Surrogate-model predictions

## P4/mmm Ba2Nb5O9(001) on Fm-3m Ag(111)
ML-estimated r²SCAN+rVV10 results
work of separation: 1.15 J/m²